Learned estimates of DFT results for known or invented materials:

ML-DFT (r2SCAN) predicts that CeCdAl$_{3}$ (space group Cmcm) has a bulk elastic modulus of 69 GPa. ML-DFT (r2SCAN) gives the NiW$_{2}$O$_{7}$(100) surface (space group P2/c) a specific surface energy of 0.6 J m⁻². ML-DFT (r2SCAN) gives the beryllium–mercury anti-site defect pair in Hg$_{2}$BeMgS$_{4}$ (space group I-42m) (charge: 0) a formation energy of a pair of neighbouring anti-site defects of 0.1 eV. ML-DFT (r2SCAN) gives Ba$_{3}$SrNb$_{2}$Bi$_{2}$O$_{12}$ (space group P-1) a ΔH$_{f}$ of -2.7 eV per atom. ML-DFT (r2SCAN) gives a neutral Se vacancy in Al7InAg2Te12Se2 (space group P31) (Se-rich) an E$_{form}$ of 2.2 eV. ML-DFT (r2SCAN) gives CaCu$_{6}$Ge$_{2}$ (space group P4/mmm) a plasma frequency of 5.7 eV. ML-DFT (r2SCAN) predicts that the (100) surface of Y2ZnPdO6 (space group P21/c) has a specific surface energy of 1.6 J m⁻². ML-DFT (r2SCAN) gives Sc$_{3}$Au$_{3}$Sb$_{4}$ (space group I-43d) (remark: without LO-TO splitting) a highest Γ-point phonon frequency of 207 cm⁻¹. ML-r2SCAN+rVV10 with HSE06 band edges gives Pnma Cs2S(001) on F-43m AlP(100) a valence band offset E$_{v}$(Cs$_{2}$S) − E$_{v}$(AlP) of 0.2 eV. ML-r2SCAN+rVV10 with HSE06 band edges predicts that Nb$_{5}$B$_{6}$(010)/tetragonal hafnium oxide (001), coincidence cell 4 (remark: this method failed a lab check) has an E$_{c}$ − E$_{F}$ at the interface of 1.8 eV. ML-DFT (r2SCAN) gives Mn$_{3}$Cr$_{3}$Se$_{16}$ (space group Amm2) a plasma frequency of 1.4 eV. ML-hybrid DFT (HSE06) predicts that the AgCu$_{2}$PSe$_{4}$(010) surface (space group Pmn2$_{1}$) (from the bulk band edges) has an ionisation energy of 5.4 eV. ML-hybrid DFT (HSE06) predicts that Sc7V9O24 (space group P1) has an estimated band gap E$_{g}$ of 2.5 eV. ML-r2SCAN+rVV10 with HSE06 band edges predicts that Fm-3m ScSb(100) on P42/n Ag4SiO4(110) (remark: this method failed a lab check) has an E$_{c}$ − E$_{F}$ at the interface of 0.4 eV. ML-r2SCAN+rVV10 predicts that Hf(HSbO$_{4}$)$_{2}$·H$_{2}$O (space group P2$_{1}$/c) has an effective mass of a hole (m*$_{h}$) of 9 m0. ML-HSE06+SOC gives Si$_{0.03125}$Ge$_{0.96875}$/Si$_{0.8125}$Ge$_{0.1875}$, pseudomorphic on Al$_{0.625}$Ga$_{0.375}$P(001) (remark: this method failed a lab check) a conduction band offset E$_{c}$(Si$_{0.8125}$Ge$_{0.1875}$) − E$_{c}$(Si$_{0.03125}$Ge$_{0.96875}$) of -0.4 eV. an ML model of a dielectric-dependent hybrid+SOC gives LaAl$_{0.5}$Sc$_{0.5}$O$_{3}$/yttrium scandate, pseudomorphic on SrTiO$_{3}$(001) (remark: this method failed a lab check) a conduction band offset E$_{c}$(YScO$_{3}$) − E$_{c}$(LaAl$_{0.5}$Sc$_{0.5}$O$_{3}$) of 0.4 eV. ML-r2SCAN+D3 predicts that glassy Te$_{69}$Sb$_{31}$ (remark: a learned potential made the glass) has an estimated energy gap excluding band tails of 0.9 eV. ML-hybrid DFT (HSE06) gives K5NaO2Br2 (space group Amm2) an estimated band gap E$_{g}$ of 2.5 eV. ML-r2SCAN+rVV10 with HSE06 band edges gives the Ba$_{2}$BiSbO$_{6}$(0001)/molybdenum diselenide (0001) heterojunction a valence band offset E$_{v}$(Ba$_{2}$BiSbO$_{6}$) − E$_{v}$(MoSe$_{2}$) of 0.8 eV. ML-r2SCAN+rVV10 predicts that a neutral O vacancy in Bi2O2(MoO3) (space group Aem2) (O-rich) has an E$_{form}$ of 3.8 eV. ML-DFT (r2SCAN) predicts that the amorphous SiO$_{2}$/HfO$_{2}$ interface modified by an oxide layer of 75 at.% Al and 25 at.% Tl on a cation basis (remark: a learned potential made the glass; this method failed a lab check; the HfO2 is largely crystalline) has a ΔVt of -0.31 V. ML-r2SCAN+rVV10 gives the tantalum(110)–1L gallium(II) sulfide interface an unrelaxed work of separation W$_{sep}$ of 5.0 J m⁻². ML-r2SCAN+rVV10 predicts that C$_{14}$H$_{10}$Li$_{2}$O$_{6}$ (space group P2$_{1}$/c) (remark: without LO-TO splitting) has a highest Γ-point phonon frequency of 3413 cm⁻¹.